Machine-learning estimates, not calculations

crystal & theory & remark & work of separation [J m-2] \\
\hline
orthorhombic RuB$_{2}$(110)/hexagonal MgB$_{2}$(0001) & surrogate r2SCAN+rVV10 & - & 4.48 \\
interface between Os(0001) and ZnGa$_{2}$O$_{4}$(001) & surrogate r2SCAN+rVV10 & this method failed a lab check: a work of adhesion's change between two substrates & 1.39 \\
FeSi-type PdGa(100)/β-Mn-type Mo$_{3}$Al$_{2}$C(100) & surrogate r2SCAN+rVV10 & - & 3.17 \\
orthorhombic ThSe$_{2}$(001)/orthorhombic InS(010) & surrogate r2SCAN+rVV10 & - & 0.92 \\
trigonal Sm$_{2}$O$_{2}$S(0001)/hexagonal Si$_{3}$N$_{4}$(0001) & surrogate r2SCAN+rVV10 & - & 3.24 \\
CsCl-type YAg(111)/NaCl-type NaI(110) & surrogate r2SCAN+rVV10 & this method failed a lab check: work of separation & 0.65 \\
B3 AlSb(110)/tetragonal Na$_{3}$PaF$_{8}$(110) & surrogate r2SCAN+rVV10 & - & 0.61 \\
orthorhombic HfSi(110)/hexagonal Be(10-11) & surrogate r2SCAN+rVV10 & - & 2.58 \\
interface between Au(001) and Bi$_{2}$O$_{3}$(−101) & surrogate r2SCAN+rVV10 & this method failed a lab check: a work of adhesion's change between two substrates & 0.81 \\
P-3m1 Ta2C(0001) on I4/mmm Pa(110) & surrogate r2SCAN+rVV10 & - & 4.62 \\
orthorhombic YGe(010)/hexagonal CuS(0001) & surrogate r2SCAN+rVV10 & - & 2.58 \\
hexagonal Zr(10-11)/anti-ThCr2Si2-type Gd$_{2}$BiO$_{2}$(001) & surrogate r2SCAN+rVV10 & - & 2.91 \\